Estimated by a model fitted to DFT

formula & functional & remark & result \\
\hline
NaO(0001) (P-62m)/Ba2BiSbO6(0001) (R-3) junction & surrogate r²SCAN+rVV10 & - & work of separation (WoS) 1.2 J/m2 \\
Im-3m Ir3Ge7(110) on Pm-3m YZn(110) & surrogate r²SCAN+rVV10 & - & work of separation (WoS) 2.9 J/m2 \\
Nb2Se9(001) (P-1)/Sr3As4(110) (Fdd2) junction & surrogate r²SCAN+rVV10 & - & work of separation (WoS) 0.7 J/m2 \\
Mo(110)/YTaO4(−111) (M′-fergusonite type) interface & surrogate r²SCAN+rVV10 & this method failed a lab check: a work of adhesion's change between two substrates & interfacial cleavage energy 1.7 J/m2 \\
Ir3Ge7(110) (Im-3m)/HfMo2(110) (Fd-3m) junction & surrogate r²SCAN+rVV10 & - & work of separation (WoS) 4 J/m2 \\
Cmcm CsCuO(100) on F-43m LiZnN(110) & surrogate r²SCAN+rVV10 & - & work of separation (WoS) 0.8 J/m2 \\
BaSnO3(110) (Pm-3m)/BaTe(100) (Fm-3m) junction & surrogate r²SCAN+rVV10 & - & work of separation (WoS) 0.8 J/m2 \\
ZrN(100) (Fm-3m)/SiTe2(0001) (P-3m1) junction & surrogate r²SCAN+rVV10 & - & work of separation (WoS) 1.7 J/m2 \\
Pm-3m SrTiO3(100) on P-6m2 GaSe(0001) & surrogate r²SCAN+rVV10 & - & work of separation (WoS) 0.4 J/m2 \\
ZrTe(10-10) (P-6m2)/SrN2O6(110) (Pa-3) junction & surrogate r²SCAN+rVV10 & this method failed a lab check: work of separation & work of separation (WoS) 0.3 J/m2 \\
Cmcm NiB(010) on F-43m AlSb(111)A & surrogate r²SCAN+rVV10 & this method failed a lab check: work of separation & work of separation (WoS) 1.4 J/m2 \\
Hf2S(10-12) (P6_3/mmc)/InSb(100) (F-43m) junction & surrogate r²SCAN+rVV10 & this method failed a lab check: work of separation & work of separation (WoS) 2.4 J/m2 \\
Ti3O(0001) (P-31c)/Nb(110) (Im-3m) junction & surrogate r²SCAN+rVV10 & - & work of separation (WoS) 4.4 J/m2 \\
InGaAs2(112) (P-4m2) [zincblende (110)]/Al2O3(100) (C2/m) junction & surrogate r²SCAN+rVV10 & - & work of separation (WoS) 0.3 J/m2 \\
In(101)/ZnF2(110) (rutile type) interface & surrogate r²SCAN+rVV10 & this method failed a lab check: a work of adhesion's change between two substrates & interfacial cleavage energy 0.5 J/m2 \\
Ni3Si(111) (Pm-3m)/BaNbO3(100) (Pm-3m) junction & surrogate r²SCAN+rVV10 & - & work of separation (WoS) 2.2 J/m2 \\
NdMg2(110) (Fd-3m)/CuI(110) (F-43m) junction & surrogate r²SCAN+rVV10 & this method failed a lab check: work of separation & work of separation (WoS) 1.4 J/m2 \\
ScAl3(100) (Pm-3m)/SmSI(0001) (R-3m) junction & surrogate r²SCAN+rVV10 & this method failed a lab check: work of separation & work of separation (WoS) 0.4 J/m2 \\
ScNbO4(010) (P2/c)/BeSe(110) (F-43m) junction & surrogate r²SCAN+rVV10 & - & work of separation (WoS) 0.9 J/m2 \\
Pm-3m HoTl(100) on P-4m2 AlInP2(112) [zincblende (110)] & surrogate r²SCAN+rVV10 & this method failed a lab check: work of separation & work of separation (WoS) 2.2 J/m2 \\
Y2Ge2O7(001) (P4_32_12)/4H SiC(10-10) junction & surrogate r²SCAN+rVV10 & - & work of separation (WoS) 2.3 J/m2 \\
YSe(100) (Fm-3m)/Ag(111) (Fm-3m) junction & surrogate r²SCAN+rVV10 & - & work of separation (WoS) 1.2 J/m2 \\
ZrSi2(001) (Cmcm)/NbGa3(001) (I4/mmm) junction & surrogate r²SCAN+rVV10 & - & work of separation (WoS) 3 J/m2 \\
NbB(001) (Cmcm)/Mg2Si(110) (Fm-3m) junction & surrogate r²SCAN+rVV10 & this method failed a lab check: work of separation & work of separation (WoS) 2.8 J/m2 \\
Y5Si3(10-10) (P6_3/mcm)/CaBr2(010) (Pnnm) junction & surrogate r²SCAN+rVV10 & this method failed a lab check: work of separation & work of separation (WoS) 0.8 J/m2 \\
Pnma Pt2Ge3(100) on R-3m PtCoO2(01-12) & surrogate r²SCAN+rVV10 & - & work of separation (WoS) 2.2 J/m2 \\
RuAl(110)/NiGe(210) (MnP type) interface & surrogate r²SCAN+rVV10 & this method has passed no lab check, and failed one on pairs that react & interfacial cleavage energy 3.2 J/m2 \\
HfH2(101) (I4/mmm)/Co2MnAl(100) (Fm-3m) junction & surrogate r²SCAN+rVV10 & - & work of separation (WoS) 3.4 J/m2 \\
Pt(111) (Fm-3m)/SrNb4O6(001) (P4/mmm) junction & surrogate r²SCAN+rVV10 & - & work of separation (WoS) 2.2 J/m2 \\
Sb2TeSe2(0001) (R3m)/BaMoO4(112) (I4_1/a) junction & surrogate r²SCAN+rVV10 & - & work of separation (WoS) 0.3 J/m2 \\
CdTe(110) (F-43m)/SmSF(001) (P4/nmm) junction & surrogate r²SCAN+rVV10 & - & work of separation (WoS) 0.2 J/m2 \\
PbTe(100) (Fm-3m)/CdS(10-10) (P6_3mc) junction & surrogate r²SCAN+rVV10 & - & work of separation (WoS) 0.5 J/m2 \\